Machine-learning estimates, not calculations

We ran ML-predicted DFT-HSE06 on the As_Hf–Se_O pair in monoclinic hafnium(IV) oxide and found that its complex binding energy for As_Hf¹⁺ + Se_O⁰ → (As_Hf–Se_O)¹⁺ (positive = bound) is 1.46 eV.
We ran ML-predicted DFT-r2SCAN on Cd hopping between interstitial positions in 3C-carborundum (neutral charge state) and found that its migration barrier is 1.91 eV.